Approximate values from a learned model for real and hypothetical materials (not first-principles results):

With ML-r²SCAN+rVV10, we obtain for the (111) Rb₂Te surface in Fm-3m (from the bulk band edges) an IP of 3.44 eV.